% RbCoAs (P4/nmm): ML-estimated lattice thermal conductivity κ_L = 3.8 W/(m K)

So the ML-estimated phonon thermal conductivity of TaSnNi is 11.1 W/(m K).

pretty sure the ML-estimated lattice contribution to the thermal conductivity of Gd3ZrSb5 is 4.44 W/m·K

The reference value for the ML-estimated lattice thermal conductivity of I4/mcm Mo3.27Re1.73Si3 is 23.0 W/m·K.